Estimates from a network trained on simulations (not simulated directly):

We ran ML-r2SCAN on a Nb3Sn contact on AlN(0001) and found that its interfacial energy per unit area (γ_int) is 2.16 J/m2.
When ErAgS2 (I41md) is calculated with ML-HSE06, the optical permittivity ε_opt is 6.38.